Estimates for ideal, clean interfaces

ML-estimated r2SCAN+rVV10 predicts that dimolybdenum carbide (010) on top of strontium metaantimonate (10-11) (remark: this method failed a lab check: work of separation) has a work of separation of 2.9 J/m².
ML-estimated r2SCAN+rVV10 gives ScNi2(111) on top of niobium pentoxide (100) (remark: this method failed a lab check: work of separation) a work of separation of 2.4 J/m².
ML-estimated r2SCAN+rVV10 gives Ti2GaN(0001) on top of iron rhodium (110) a work of separation of 4.6 J/m².
ML-estimated r2SCAN+rVV10 predicts that zinc aluminate (110) on top of NdRhO3(001) has a work of separation of 2.7 J/m².
ML-estimated r2SCAN+rVV10 gives TmAu(100) on top of Sr3BiN(110) (remark: this method failed a lab check: work of separation) a work of separation of 1.2 J/m².
ML-estimated r2SCAN+rVV10 predicts that LaMg3(111) on top of NbBO4(110) (remark: this method failed a lab check: work of separation) has a work of separation of 2.3 J/m².
ML-estimated r2SCAN+rVV10 gives Pm-3m MgAg(100) on Fd-3m Bi2Ru2O7(100) a work of separation of 3.2 J/m².
ML-estimated r2SCAN+rVV10 gives the palladium(111)/vanadium monoboride (101) interface (remark: this method has passed no lab check, and failed one on pairs that react) a work of separation of 4.1 J/m².
ML-estimated r2SCAN+rVV10 predicts that actinium dihydride (110) on top of Mo3Ge(110) has a work of separation of 2.6 J/m².
ML-estimated r2SCAN+rVV10 gives Ru7B3(0001) on top of hexagonal silicon nitride (0001) (remark: this method failed a lab check: work of separation) a work of separation of 3.9 J/m².
ML-estimated r2SCAN+rVV10 predicts that iron(II,III) oxide (100) on top of Mg3NF3(100) (remark: this method failed a lab check: work of separation) has a work of separation of 1.9 J/m².
ML-estimated r2SCAN+rVV10 gives Cu2HgSiS4(010) on top of silver thiophosphate (010) a work of separation of 0.7 J/m².
ML-estimated r2SCAN+rVV10 predicts that molybdenum phosphide (0001) on top of calcium hydride bromide (001) (remark: this method failed a lab check: work of separation) has a work of separation of 0.5 J/m².
ML-estimated r2SCAN+rVV10 predicts that Y2BiO2(001) on top of germanium(100) (remark: this method failed a lab check: work of separation) has a work of separation of 2.7 J/m².
ML-estimated r2SCAN+rVV10 gives chromium aluminum carbide (0001) on top of molybdenum disilicide (101) a work of separation of 4.6 J/m².
ML-estimated r2SCAN+rVV10 predicts that P63/mmc Ti2AlC(0001) on P21/c Ca3WO6(10-1) (remark: this method failed a lab check: work of separation) has a work of separation of 3 J/m².
ML-estimated r2SCAN+rVV10 gives cadmium oxide (100) on top of hexagonal cadmium sulfide (11-20) a work of separation of 0.5 J/m².
ML-estimated r2SCAN+rVV10 gives BaNb7O9(001) on top of VTc(100) a work of separation of 4.1 J/m².
ML-estimated r2SCAN+rVV10 predicts that R-3m LaCuO2(11-20) on P63/mmc WSe2(0001) has a work of separation of 0.4 J/m².
ML-estimated r2SCAN+rVV10 gives tungsten carbide (11-20) on top of trigonal germanium dioxide (10-11) (remark: this method failed a lab check: work of separation) a work of separation of 2.4 J/m².
ML-estimated r2SCAN+rVV10 predicts that Pm-3m HoHg(100) on Pm-3m ScRh3(100) has a work of separation of 4.3 J/m².
ML-estimated r2SCAN+rVV10 predicts that Ni3Sn4(100) on top of neodymium aluminate (01-12) (remark: this method failed a lab check: work of separation) has a work of separation of 1.4 J/m².
ML-estimated r2SCAN+rVV10 gives P-4m2 InGaP2(100) [zincblende (110)] on P-4m2 InGaSb2(100) [zincblende (110)] a work of separation of 0.7 J/m².
ML-estimated r2SCAN+rVV10 gives SrN2O6(100) on top of sodium magnesium fluoride (101) a work of separation of 0.7 J/m².